ML estimates for known or invented materials (not simulated directly).

## Ag2InY (space group P63/mmc)
ML-DFT-r2SCAN results
estimated electronic band gap: 0.0 eV

## amorphous Ga91Y9 oxynitride with 25% N
ML-r2SCAN with HSE06's shift results
remark: a learned potential made the glass; this method failed a lab check
estimated optical band gap (Tauc): 3.1 eV

## NiSi2Ta6 (space group C222)
ML-DFT-r2SCAN results
ωp: 2.7 eV

## monolayer ZrSe3 on VTe2
ML-r2SCAN+rVV10 with HSE06 band edges results
remark: this method failed a lab check
n-type Schottky barrier height: 0.4 eV

## BBe2CuS4 (space group Pmn21)
ML-DFT-PBEsol results
high-frequency dielectric constant: 6.7

## MoW/amorphous Al2O3 gate stack
ML-DFT-r2SCAN results
remark: a learned potential made the glass; this method failed a lab check
effective gate work function φm,eff: 4.0 eV

## AgMg(110) on Ca-ended CaSnO3(010) (orthorhombic perovskite structure)
ML-r2SCAN+rVV10 with HSE06 band edges results
n-type Schottky barrier height: 0.3 eV

## Sc7TiIn4SiS5 (space group Pmm2)
ML-DFT-r2SCAN results
incompressibility: 80 GPa

## Ag(001) on NbSi2(11−21) (C40 structure)
ML-r2SCAN+rVV10 results
remark: this method failed a lab check
work of separation W_sep: 2.1 J/m^2

## Nd2(SO4)(TeO3)2 (space group C2/c), (100) surface, from the bulk band edges
ML-DFT-HSE06 results
remark: 4f levels left out
ionisation energy: 7.6 eV

## As2P2S7 (space group P21/c), (010) surface
ML-DFT-r2SCAN results
ionisation energy: 6.4 eV

## KCa4Tl7Ge4S16 (space group Pban)
ML-DFT-HSE06 results
high-frequency dielectric constant: 5.6